Learned estimates of DFT results for known or invented materials (not calculations)

Calculations on amorphous Ga47Zn35Zr18 oxide with ML-r2SCAN+rVV10 (remark: a learned potential made the glass) yield a formation energy per atom of -2.2 eV atom⁻¹.
With ML-r2SCAN+rVV10, we obtain for Sb₃₂Ge₂₉Se₃₉ glass (remark: a learned potential made the glass) a formation energy per atom of -0.1 eV atom⁻¹.
With ML-r2SCAN+rVV10, we obtain for 70.7ZnO-20.7SiO₂-8.7In₂O₃ glass (mol%) (remark: a learned potential made the glass) a formation energy per atom of -1.9 eV atom⁻¹.
With ML-DFT-r2SCAN, we obtain for glassy Co₆₅Si₂₅Nb₆Fe₄ (remark: a learned potential made the glass) a formation energy per atom of -0.2 eV atom⁻¹.
Calculations on H₅₃Ca₂₂N₁₉Nb₆ glass (ρ = 2.007 g/cm³) with ML-r2SCAN+rVV10 (remark: a learned potential made the glass) yield a formation energy per atom of -0.8 eV atom⁻¹.
Calculations on glassy Co₇₂Zr₂₀P₈ with ML-DFT-r2SCAN (remark: a learned potential made the glass) yield a formation energy per atom of -0.2 eV atom⁻¹.
With ML-r2SCAN+rVV10, we obtain for Ge₅₉As₁₅Te₁₄Se₁₂ glass (remark: a learned potential made the glass) a formation energy per atom of 0.1 eV atom⁻¹.
With ML-r2SCAN+rVV10, we obtain for amorphous Nb57B31Sr12 oxide (remark: a learned potential made the glass) a formation energy per atom of -2.8 eV atom⁻¹.
With ML-r2SCAN+rVV10, we obtain for Ge₆Se₅₅Te₃₉ glass (remark: a learned potential made the glass) a formation energy per atom of 0.1 eV atom⁻¹.
Calculations on amorphous Fe59Co25Ta7B9 with ML-DFT-r2SCAN (remark: a learned potential made the glass) yield a formation energy per atom of 0.1 eV atom⁻¹.
Calculations on amorphous As7Se47Te46 with ML-r2SCAN+rVV10 (remark: a learned potential made the glass) yield a formation energy per atom of 0.1 eV atom⁻¹.
Calculations on 87.6SiO₂-12.4Y₂O₃ glass (mol%) with ML-r2SCAN+rVV10 (remark: a learned potential made the glass) yield a formation energy per atom of -3.1 eV atom⁻¹.
Calculations on Sn₄₃C₅₇ glass (ρ = 2.411 g/cm³) with ML-r2SCAN+rVV10 (remark: a learned potential made the glass) yield a formation energy per atom of 0.4 eV atom⁻¹.
Calculations on As₂₄Ge₇S₆₉ glass with ML-r2SCAN+rVV10 (remark: a learned potential made the glass) yield a formation energy per atom of -0.1 eV atom⁻¹.
With ML-r2SCAN+rVV10, we obtain for Al₁₀Se₅₃Te₃₇ glass (remark: a learned potential made the glass) a formation energy per atom of -0.1 eV atom⁻¹.
With ML-r2SCAN+rVV10, we obtain for Al₅₄B₂₅H₁₃C₈ glass (ρ = 2.401 g/cm³) (remark: a learned potential made the glass) a formation energy per atom of 0.1 eV atom⁻¹.
Calculations on amorphous Mo59Al28Ti13 with ML-DFT-r2SCAN (remark: a learned potential made the glass) yield a formation energy per atom of 0.0 eV atom⁻¹.
With ML-r2SCAN+rVV10, we obtain for 93.6SiO₂-6.4Sc₂O₃ glass (mol%) (remark: a learned potential made the glass) a formation energy per atom of -3.0 eV atom⁻¹.
With ML-r2SCAN+rVV10, we obtain for 72SiO₂-28PbO glass (mol%) (remark: a learned potential made the glass) a formation energy per atom of -2.6 eV atom⁻¹.
With ML-r2SCAN+rVV10, we obtain for amorphous Au55Al26Hf14Mg5 oxide (remark: a learned potential made the glass) a formation energy per atom of -2.1 eV atom⁻¹.
With ML-r2SCAN+rVV10, we obtain for 80.2TiO₂-19.8B₂O₃ glass (mol%) (remark: a learned potential made the glass) a formation energy per atom of -3.0 eV atom⁻¹.
With ML-r2SCAN+rVV10, we obtain for amorphous Sb22Te18S43Se17 (remark: a learned potential made the glass) a formation energy per atom of 0.0 eV atom⁻¹.
With ML-r2SCAN+rVV10, we obtain for 72SiO₂-19ZnO-9TiO₂ glass (mol%) (remark: a learned potential made the glass) a formation energy per atom of -2.8 eV atom⁻¹.
With ML-r2SCAN+rVV10, we obtain for Ga₃₆Te₁₇Se₄₇ glass (remark: a learned potential made the glass) a formation energy per atom of -0.4 eV atom⁻¹.
With ML-r2SCAN+rVV10, we obtain for 24.1La₂O₃-17.7Ta₂O₅-34HfO₂-24.1MgO glass (mol%) (remark: a learned potential made the glass) a formation energy per atom of -3.5 eV atom⁻¹.
Calculations on amorphous Ti91Ge9 oxide with ML-r2SCAN+rVV10 (remark: a learned potential made the glass) yield a formation energy per atom of -3.1 eV atom⁻¹.
With ML-r2SCAN+rVV10, we obtain for 48.1P₂O₅-51.9HfO₂ glass (mol%) (remark: a learned potential made the glass) a formation energy per atom of -2.8 eV atom⁻¹.
Calculations on 42.4SiO₂-21.2Al₂O₃-36.4HfO₂ glass (mol%) with ML-r2SCAN+rVV10 (remark: a learned potential made the glass) yield a formation energy per atom of -3.3 eV atom⁻¹.
With ML-r2SCAN+rVV10, we obtain for amorphous Y51Al33Sc16 oxynitride with 28% N (remark: a learned potential made the glass) a formation energy per atom of -3.0 eV atom⁻¹.
With ML-r2SCAN+rVV10, we obtain for amorphous Si81Ca19 oxide (remark: a learned potential made the glass) a formation energy per atom of -3.0 eV atom⁻¹.
Calculations on glassy Ni₃₁Au₃₈P₃₁ with ML-DFT-r2SCAN (remark: a learned potential made the glass) yield a formation energy per atom of -0.1 eV atom⁻¹.
Calculations on amorphous La63Si18Zr19 oxide with ML-r2SCAN+rVV10 (remark: a learned potential made the glass) yield a formation energy per atom of -3.6 eV atom⁻¹.